These calculated values have been blurred a little, so none is exact

{"formula": "zinc-blende indium phosphide", "sg": "F-43m", "case": "C–Be defect pair (CP–BeIn)", "xc": "approximate HSE06", "remark": "Be_In–C_P(+3) has rearranged away from the named sites", "binding energy (positive if they attract) (Fermi level at the valence band's top) [eV]": 0.7}
{"formula": "m-hafnium oxide", "case": "Si–C defect pair (SiHf–CO)", "xc": "approximate HSE06", "binding energy (positive if they attract) (C_O(-2) + Si_Hf(0) → C_O–Si_Hf(-2)) [eV]": 1.61}
{"formula": "HZO", "sg": "Pc", "case": "vacancy–La defect pair (VO–LaZr), alloy in an ordered configuration", "xc": "approximate HSE06", "binding energy (positive if they attract) (between neutral defects) [eV]": 3.77}
{"formula": "cubic Y2O3", "sg": "Ia-3", "case": "Al on Y's site next to Ge on Y's site", "xc": "approximate HSE06", "remark": "some electrons of Al_Y–Ge_Y(-5) may be the host's own; Al_Y–Ge_Y(-5) may not be converged; some electrons of Ge_Y(-3) may be the host's own", "binding energy (positive if they attract) (Al_Y(-1) + Ge_Y(-3) + e⁻ → Al_Y–Ge_Y(-5)) [eV]": 0.65}